- tetragonal MgV4CoF18 in P4mm, No. 99: ML-DFT-r2SCAN predicted band gap 0.41 eV
- PbGeO3/CaTiO3, strained to SrTiO3 (001): an ML model of a dielectric-dependent hybrid + SOC (remark: this method failed a lab check) electron barrier from the first layer into the second 2.24 eV
- monoclinic Sr2CoTaO6 in P21/c, No. 14: ML-r²SCAN+U energy of formation -2.88 eV per atom
- orthorhombic Ti2TaBi in Fdd2, No. 43: ML-DFT-r2SCAN predicted band gap 0.00 eV